Estimates for ideal, clean interfaces

ML-estimated r2SCAN+rVV10 predicts that cubic Au(111)/cubic LiTl(110) has a work of interfacial separation of 1.81 J m⁻².

ML-estimated r2SCAN+rVV10 gives cubic TiIr₃(111)/orthorhombic Mo₂C(010) a work of interfacial separation of 5.17 J m⁻².

ML-estimated r2SCAN+rVV10 gives cubic CuAu₃(110)/monoclinic BiScO₃(010) (remark: this method failed a lab check: work of separation) a work of interfacial separation of 1.24 J m⁻².

ML-estimated r2SCAN+rVV10 predicts that hexagonal YSi₂(11-20)/cubic Ir₂P(111) has a work of interfacial separation of 3.41 J m⁻².

ML-estimated r2SCAN+rVV10 predicts that P-3m1 Nd2O2Se(01-11) on Fm-3m LiF(100) has a work of interfacial separation of 0.58 J m⁻².

ML-estimated r2SCAN+rVV10 predicts that tetragonal V₃B₂(100)/W(100) (Im-3m) has a work of interfacial separation of 5.95 J m⁻².

ML-estimated r2SCAN+rVV10 gives rhombohedral YOF(0001)/rhombohedral Ga₂O₃(0001) a work of interfacial separation of 0.53 J m⁻².

ML-estimated r2SCAN+rVV10 predicts that monoclinic ZnSiO₃(100)/hexagonal BeO(0001)B has a work of interfacial separation of 2.09 J m⁻².

ML-estimated r2SCAN+rVV10 gives rhombohedral CuInO₂(01-12)/orthorhombic CsCuO(110) a work of interfacial separation of 0.5 J m⁻².

ML-estimated r2SCAN+rVV10 gives rhombohedral Ni₃Se₂(11-20)/hexagonal ZrTe(10-11) a work of interfacial separation of 2.95 J m⁻².

ML-estimated r2SCAN+rVV10 gives cubic Nb(110)/rhombohedral Ba₂NF(10-14) (remark: this method failed a lab check: work of separation) a work of interfacial separation of 1.61 J m⁻².

ML-estimated r2SCAN+rVV10 gives cubic PbTe(100)/trigonal HfS₂(0001) a work of interfacial separation of 0.35 J m⁻².

ML-estimated r2SCAN+rVV10 gives Pnma SrZnO2(001) on P-6m2 GaSe(0001) a work of interfacial separation of 0.44 J m⁻².

ML-estimated r2SCAN+rVV10 gives Pm-3m PrCd(110) on Pnma YFeO3(001) (remark: this method failed a lab check: work of separation) a work of interfacial separation of 2.5 J m⁻².

ML-estimated r2SCAN+rVV10 predicts that tetragonal CuAl₂(101)/orthorhombic CrB(010) has a work of interfacial separation of 4.16 J m⁻².

ML-estimated r2SCAN+rVV10 predicts that cubic ZnS(110)/orthorhombic CaTiO₃(001) has a work of interfacial separation of 1.04 J m⁻².